Values estimated by a neural network for possibly hypothetical materials.

Within ML-r2SCAN+rVV10, C20H16Ge6O8S2 [P-1] is found to have an average electron effective mass of 4.1 m_0.
Within ML-r2SCAN, Na2Ta2O3F6 [P2_12_12_1] is found to have an average electron effective mass of 7.9 m_0.
Th4H7N8NaO3 [P-1] was studied in ML-r2SCAN+rVV10, where its average electron effective mass equals 2.11 m_0.
Within ML-r2SCAN, Ag2GeS3 [P2_1/c] is found to have an average electron effective mass of 0.236 m_0.
Within ML-r2SCAN+U, Li2MnVCl6 [R3] is found to have an average electron effective mass of 10.0 m_0.
Fr4CaBr6 [P1] was studied in ML-r2SCAN+rVV10, where its average electron effective mass equals 0.36 m_0.
Sr3MgTa2O9 [P21/c] was studied in ML-r2SCAN, where its average electron effective mass equals 1.07 m_0.
Within ML-HSE06 with spin-orbit coupling where it matters, Hf3SnO8 [Immm] is found to have an average electron effective mass of 0.49 m_0.
Within ML-r2SCAN+rVV10, SiSnB4S10 [Pmn21] is found to have an average electron effective mass of 0.61 m_0.
Within ML-r2SCAN+rVV10, C12H10Br2 [C2/c] is found to have an average electron effective mass of 2.9 m_0.
Within ML-r2SCAN+rVV10, SnH4WSe8O22 [P-1] is found to have an average electron effective mass of 5.2 m_0.
La2(CN2)NBr [Cmmm] was studied in ML-r2SCAN, where its average electron effective mass equals 0.87 m_0.
Within ML-r2SCAN, Li2PbMgO4 [I-4m2] is found to have an average electron effective mass of 0.39 m_0.
Within ML-r2SCAN, HfZr7O16 [P1] is found to have an average electron effective mass of 3.1 m_0.
Within ML-r2SCAN+U+rVV10, HgSr5Cl12 [C2/m] is found to have an average electron effective mass of 1.02 m_0.
Within ML-r2SCAN+rVV10, C10H8Br2Pd4Zn [P-1] is found to have an average electron effective mass of 2.21 m_0.